# Predictions of a model fitted to DFT for possibly hypothetical materials (not simulated directly)

When Pt₂Bi₃Sb (No. 4) is calculated with ML-r2SCAN+rVV10, the DFT+SOC formation energy is -0.27 eV atom⁻¹.

We ran ML-r2SCAN+U+rVV10 on MgMnCrSi₂O₇ (No. 2) and found that its hydrostatic bulk modulus is 109 GPa.